A fitted model's guesses for real and hypothetical materials.

ML-r2SCAN gives orthorhombic Cu2In3Ga9 in Immm a shear modulus of 14.7 GPa. ML-r2SCAN gives rhombohedral Na6Pb3P4O16 in R3m (remark: without LO-TO splitting) a top zone-centre optical mode of 1115 cm^-1. ML-r2SCAN predicts that tetragonal Sc2Pd9Pt in P4/mmm has an estimated bandgap energy of 0.00 eV. ML-r2SCAN gives monoclinic La6Cu4Ir3W2O25 in Pc a ΔE_f of -2.28 eV/atom. ML-r2SCAN with HSE06's shift gives amorphous Na-Hf-Nb-O-N (cation ratio Na:Hf:Nb = 51:40:9, N/(N+O) = 0.32) (remark: a learned potential made the glass; this method failed a lab check) an estimated Tauc optical gap of 3.51 eV. ML-r2SCAN gives Al2SbP in I-42d an electron effective mass of 0.35 m0. ML-r2SCAN+rVV10 gives Ga(001)/TiS3(001) (remark: this method failed a lab check) a work of separation W_sep of 0.60 J/m2. ML-r2SCAN+rVV10 predicts that a bilayer of CdI2O6 (remark: this method failed a lab check) has an ideal work of separation of 0.789 J/m2. ML-r2SCAN with HSE06 band edges predicts that LaIr2 on Si(001), with interfacial Zr (remark: this method failed a lab check) has an n-type SBH of 0.46 eV. ML-r2SCAN predicts that monoclinic La2IrOs3 in Pc has a ΔE_f of -0.28 eV/atom. ML-r2SCAN with hybrid band edges predicts that the interface between amorphous Hf2Al2O7 and InP (remark: a learned potential made the glass; this method failed a lab check) has a conduction band offset (insulator relative to the semiconductor) of 2.90 eV. ML-r2SCAN+rVV10 gives cubic GeTe(110)/CuAlTe2(110) (remark: this method failed a lab check) a work of separation W_sep of 0.62 J/m2. ML-r2SCAN predicts that Tc4FeGe in Cmmm (remark: without LO-TO splitting) has a top zone-centre optical mode of 283 cm^-1. ML-r2SCAN+rVV10 gives Ba2PCl(01-12)/BaMg2P2(0001), lattice match 2 (remark: this method failed a lab check) a work of separation W_sep of 0.71 J/m2. ML-r2SCAN gives Zn at infinite dilution in hexagonal nickel (Ni) in P63/mmc a solution energy relative to the elemental solute of -0.39 eV. ML-r2SCAN with hybrid band edges gives amorphous B0.8Ta0.2O1.7 on GaN (remark: a learned potential made the glass; this method failed a lab check) a conduction band offset (insulator relative to the semiconductor) of 2.57 eV.